At the ML-r²SCAN level, K6MgBr6F2 [Fm-3m] shows an electronic permittivity by r2SCAN of 2.39. According to ML-HSE, SrMgO2 [Pnma] has an electronic permittivity of 3.17. At the ML-r2SCAN+U and HSE06 level, Sr4IrO6 [C2/c] shows an electronic permittivity of 4.21. According to ML-HSE, Ba3ZrSi2O9 [R-3] has an electronic permittivity of 3.29. According to ML-r²SCAN, Ra2AgScO4 [P4/mmm] has an electronic permittivity by r2SCAN of 4.55. At the ML-HSE06, on the structure from r2SCAN level, MgMn2CrCd2O9 [Cmcm] shows an electronic permittivity of 4.77. According to ML-r²SCAN, Sr2TeO3 [Amm2] has an electronic permittivity by r2SCAN of 4.09. At the ML-HSE level, MgFe3O4 [P2/m] shows an electronic permittivity of 4.49. At the ML-r²SCAN level, Ba6Y2Al4O15 [C2] shows an electronic permittivity by r2SCAN of 3.53. At the ML-r2SCAN0 level, Mg3GeO5 [I4/mcm] shows an electronic permittivity of 2.84. At the ML-HSE level, Ba3CaIrO6 [R-3c] shows an electronic permittivity of 4.37. According to ML-HSE, BaCa3Ta2N6 [Pnma] has an electronic permittivity of 5.09.